Machine-learning estimates, not calculations

Pnma PtSi(100) on P-6m2 LiPd(10-11); surrogate r2SCAN+rVV10; interfacial work of separation 2.85 J m-2
ZrH$_{2}$(112)/Pb(100); surrogate r2SCAN+rVV10; interfacial work of separation 1.38 J m-2
Mo$_{2}$B(001)/SrTiO$_{3}$(100); surrogate r2SCAN+rVV10 (remark: this method failed a lab check: work of separation); interfacial work of separation 3.3 J m-2
Ni$_{2}$B(101)/AlGaN$_{2}$(110) [wurtzite (10-10)]; surrogate r2SCAN+rVV10 (remark: this method failed a lab check: work of separation); interfacial work of separation 2.65 J m-2
NbIr(110)/Ba$_{3}$SnO(100); surrogate r2SCAN+rVV10; interfacial work of separation 2.26 J m-2
LiPd(10$\bar{1}$0)/Ta$_{2}$Si(101); surrogate r2SCAN+rVV10; interfacial work of separation 3.77 J m-2
Sb(0001)/Ca$_{2}$SnO$_{4}$(010); surrogate r2SCAN+rVV10 (remark: this method failed a lab check: work of separation); interfacial work of separation 0.55 J m-2
Pd$_{7}$Se$_{4}$(110)/AlGaN$_{2}$(110) [wurtzite (10-10)]; surrogate r2SCAN+rVV10 (remark: this method failed a lab check: work of separation); interfacial work of separation 1.73 J m-2
Zn(0001)/IrGe(011); surrogate r2SCAN+rVV10; interfacial work of separation 1.91 J m-2
TiAl-terminated Ti$_{3}$AlN(001) with an AgMg(110) overlayer; surrogate r2SCAN+rVV10 (remark: this method has passed no lab check, and failed one on pairs that react); interfacial work of separation 2.11 J m-2
NiSi(001)/rhombohedral Al$_{2}$O$_{3}$(01$\bar{1}$2); surrogate r2SCAN+rVV10 (remark: this method failed a lab check: work of separation); interfacial work of separation 1.53 J m-2
Zr-terminated Zr$_{2}$SnC(0001) with a Pt(111) overlayer; surrogate r2SCAN+rVV10 (remark: this method has passed no lab check, and failed one on pairs that react); interfacial work of separation 5.93 J m-2
Pt$_{2}$Te$_{3}$(0001)/Na(100); surrogate r2SCAN+rVV10; interfacial work of separation 0.78 J m-2
YP(100)/WSe$_{2}$(0001); surrogate r2SCAN+rVV10 (remark: this method failed a lab check: work of separation); interfacial work of separation 0.46 J m-2
Ta$_{2}$O$_{5}$(110) with a CuPd(110) overlayer; surrogate r2SCAN+rVV10 (remark: this method failed a lab check: a work of adhesion's change between two substrates); interfacial work of separation 1.21 J m-2
Pd(100)/AgAlS$_{2}$(110); surrogate r2SCAN+rVV10 (remark: this method failed a lab check: work of separation); interfacial work of separation 1.92 J m-2
VP(10$\bar{1}$0)/Th(111); surrogate r2SCAN+rVV10; interfacial work of separation 2.77 J m-2
Fm-3m Li2O(111) on C2/c Ta2O5(100); surrogate r2SCAN+rVV10; interfacial work of separation 1.07 J m-2
TbHg(100)/TiH$_{2}$(101); surrogate r2SCAN+rVV10; interfacial work of separation 2.3 J m-2
P63/mmc Mg(10-11) on R3c ZnSnO3(11-20); surrogate r2SCAN+rVV10 (remark: this method failed a lab check: work of separation); interfacial work of separation 2.71 J m-2
InGaAs$_{2}$(001) [zincblende (100)]/AlAs(100); surrogate r2SCAN+rVV10; interfacial work of separation 1.74 J m-2
Gd$_{2}$BiO$_{2}$(101)/NiAl(111); surrogate r2SCAN+rVV10; interfacial work of separation 1.98 J m-2
PdHg(110)/RbLaO$_{2}$(0001); surrogate r2SCAN+rVV10 (remark: this method failed a lab check: work of separation); interfacial work of separation 0.39 J m-2
VTc(110)/Ba$_{2}$ZrO$_{4}$(110); surrogate r2SCAN+rVV10 (remark: this method failed a lab check: work of separation); interfacial work of separation 1.63 J m-2